Surrogate-model predictions

Formula  Theory  Remark  W_sep [J/m2]
hexagonal WC(11-20)/orthorhombic RuB2(100)  ML-predicted r2SCAN+rVV10  -  4.07
rhombohedral Sb2Te3(0001)/cubic K2PdCl6(111)  ML-predicted r2SCAN+rVV10  -  0.23
Ni(111) in contact with α-MoB-structured WB(112)  ML-predicted r2SCAN+rVV10  this method has passed no lab check, and failed one on pairs that react  4.49
tetragonal NbRu(101)/body-centered cubic K(110)  ML-predicted r2SCAN+rVV10  -  1.15